These calculated values have been blurred a little, so none is exact

## alpha-Al2O3 [R-3c], nearest-neighbour pair of F occupying one O site and F occupying one O site
approximate HSE06 results
binding energy (positive if they attract) (F_O(-1) + F_O(+1) → F_O–F_O(0)): 1.94 eV